The numbers that follow are not calculations or measurements: all are machine-learned estimates of what the specified method would give. Some random noise has been added.

Using ML-estimated r2SCAN, we find that the interface segregation energy for the ZrGa (relaxed from COD 1522708)/Si(110) interface with one Bi atom in place of a host Si atom (remark: an idealized interface) is -1.2 eV.
The energy of segregation (dopant at the optimal interface site minus dopant in the semiconductor) for an interface between Sb and Si(001) containing the Al_Si substitutional defect (remark: an idealized interface), according to ML-estimated r2SCAN, is -1.0 eV.
Method: ML-estimated r2SCAN; property: bulk-to-interface transfer energy (dopant energy at the best interface site minus that in the semiconductor); structure: the NbPt2 (relaxed from COD 1523673)/SiGe(110) heterointerface hosting one B atom in place of a host Si atom (remark: an idealized interface); value: -0.8 eV.
Here the segregation energy (best interface site versus semiconductor bulk, negative values favour pile-up) for B at an interstitial site at the junction of LaIr2 and Si(110) (remark: an idealized interface) is given by ML-estimated r2SCAN as -3.8 eV.
Question: For substitutional Te on the Ge site located at the Ge(001)/HfGe2 boundary (remark: an idealized interface), what is the bulk-to-interface transfer energy (dopant energy at the best interface site minus that in the semiconductor) in ML-estimated r2SCAN? Answer: about -3.0 eV.
Note on an interface between ScB2 (relaxed from COD 1510831) and Si(001) containing a single Zn interstitial (remark: an idealized interface): interfacial dopant segregation energy with ML-estimated r2SCAN is -1.8 eV.
The segregation energy (energy change on moving the dopant from inside the semiconductor to its most stable interface site) for substitutional As on the Ge site at the interface that Ge(001) forms with LaGe (remark: an idealized interface), according to ML-estimated r2SCAN, is -1.4 eV.
As for C substituting for Si at the junction of NbB2 and Si(110) (remark: an idealized interface), the best-site segregation energy with ML-estimated r2SCAN comes out at -0.8 eV.
We report the ML-estimated r2SCAN interfacial segregation energy (energy at the preferred interface site, taking the semiconductor interior as zero) for an interface between Zr3In (relaxed from COD 1539279) and Si(001) containing the P-on-Si substitution (remark: an idealized interface) as -1.23 eV.
The ML-estimated r2SCAN result for the interfacial segregation energy (energy at the preferred interface site, taking the semiconductor interior as zero) of substitutional Se located at the Si(001)/amorphous Zr0.9Al0.1O1.95 boundary (remark: an idealized interface; a learned potential made the glass) is -1.12 eV.
System: a single Ag interstitial at the Ge(001) face beneath a layer of HfSn (relaxed from COD 2310242) (remark: an idealized interface); functional: ML-estimated r2SCAN; segregation energy (negative when the best interface site is more stable than a site inside the semiconductor): about -2.25 eV.
Question: For Bi substituting for Ge at the boundary between Ge(001) and a film of PdSi (MnP type) (remark: an idealized interface), what is the best-site segregation energy (interface minus semiconductor interior) in ML-estimated r2SCAN? Answer: -1.4 eV.
The ML-estimated r2SCAN value of the segregation energy per atom (most stable interface position minus a position inside the semiconductor) for the Sc3RuC4/Si(110) interface with an extra Fe atom between lattice sites (remark: an idealized interface) is -1.9 eV.
Checked the ML-estimated r2SCAN interfacial segregation energy for substitutional Al on the Si site at the interface that Si(001) forms with amorphous Zr0.6Tm0.4O1.54N0.17 (remark: an idealized interface; a learned potential made the glass) and got -0.7 eV.
